Machine-learning estimates, not calculations

Task: estimate the surrogate r2SCAN+rVV10 result for a film of NiMnSb(100) on hexagonal MoTe2(0001) (remark: this method failed a lab check: work of separation).
Answer: work of separation W_sep 1.05 J/m^2

Task: estimate the surrogate r2SCAN+rVV10 result for P213 OsSi(100) on C2/m Zn2V2O7(110).
Answer: work of separation W_sep 1.6 J/m^2

Task: estimate the surrogate r2SCAN+rVV10 result for a film of ScRh3(100) on SrP(10-10) (remark: this method failed a lab check: work of separation).
Answer: work of separation W_sep 3.06 J/m^2

Task: estimate the surrogate r2SCAN+rVV10 result for a film of Hf(10-11) on PbTi3O7(001) (remark: this method failed a lab check: work of separation).
Answer: work of separation W_sep 3.14 J/m^2

Task: estimate the surrogate r2SCAN+rVV10 result for a film of Mg2Sn(110) on Ge(110).
Answer: work of separation W_sep 1.35 J/m^2

Task: estimate the surrogate r2SCAN+rVV10 result for P4/mbm Nb3Si2(110) on P63/mmc Er(0001).
Answer: work of separation W_sep 3.66 J/m^2

Q: What does surrogate r2SCAN+rVV10 give for P6/mmm VB2(10-11) on Pnma ScAlO3(100) (remark: this method failed a lab check: work of separation)?
A: The work of separation W_sep is 1.21 J/m^2.

Task: estimate the surrogate r2SCAN+rVV10 result for Pa-3 CuS2(110) on P4/nmm BaHCl(101) (remark: this method failed a lab check: work of separation).
Answer: work of separation W_sep 0.62 J/m^2

Q: What does surrogate r2SCAN+rVV10 give for P63/mmc Ru(10-10) on R-3m RbLaSe2(10-14) (remark: this method failed a lab check: work of separation)?
A: The work of separation W_sep is 1.86 J/m^2.

Task: estimate the surrogate r2SCAN+rVV10 result for a film of GaP(110) on K2Pt(110).
Answer: work of separation W_sep 0.96 J/m^2

Task: estimate the surrogate r2SCAN+rVV10 result for a film of NbB2(10-11) on Ag(100).
Answer: work of separation W_sep 2.23 J/m^2

Task: estimate the surrogate r2SCAN+rVV10 result for P63/mmc Hf(0001) on Cmcm VB(010).
Answer: work of separation W_sep 5.25 J/m^2

Q: What does surrogate r2SCAN+rVV10 give for P-3m1 Zr5Te6(10-10) on R-3m NaYS2(0001) (remark: this method failed a lab check: work of separation)?
A: The work of separation W_sep is 0.3 J/m^2.

Q: What does surrogate r2SCAN+rVV10 give for a film of SnO2(101) on Rb2O(111)?
A: The work of separation W_sep is 0.79 J/m^2.

Task: estimate the surrogate r2SCAN+rVV10 result for a film of CaZn2As2(10-11) on AlGaN2(010) [wurtzite (10-10)].
Answer: work of separation W_sep 1.19 J/m^2

Q: What does surrogate r2SCAN+rVV10 give for a film of SrSn(010) on Cu3TaSe4(110) (remark: this method failed a lab check: work of separation)?
A: The work of separation W_sep is 1.02 J/m^2.

Q: What does surrogate r2SCAN+rVV10 give for Ti(0001) on NbC(110) (rock salt structure) (remark: this method has passed no lab check, and failed one on pairs that react)?
A: The work of separation W_sep is 5.48 J/m^2.

Q: What does surrogate r2SCAN+rVV10 give for a film of Ti5Al2C3(0001) on Cu2GeTe3(101)?
A: The work of separation W_sep is 2.93 J/m^2.

Q: What does surrogate r2SCAN+rVV10 give for the CoAl(110)/Y-terminated YB2(0001) (aluminium diboride structure) interface (remark: this method has passed no lab check, and failed one on pairs that react)?
A: The work of separation W_sep is 3.12 J/m^2.

Q: What does surrogate r2SCAN+rVV10 give for the Pt(111)/NiGe(210) (MnP structure) interface (remark: this method has passed no lab check, and failed one on pairs that react)?
A: The work of separation W_sep is 3.38 J/m^2.

Q: What does surrogate r2SCAN+rVV10 give for a film of Ta2Te3(20-1) on ZrTe2(0001)?
A: The work of separation W_sep is 0.27 J/m^2.

Q: What does surrogate r2SCAN+rVV10 give for a film of PtAl(100) on ThSe(100)?
A: The work of separation W_sep is 1.94 J/m^2.

Q: What does surrogate r2SCAN+rVV10 give for a film of Ir2Si(100) on Hf(0001)?
A: The work of separation W_sep is 5.87 J/m^2.

Q: What does surrogate r2SCAN+rVV10 give for I-42d CuGaSe2(101) on Fm-3m SrF2(110)?
A: The work of separation W_sep is 0.33 J/m^2.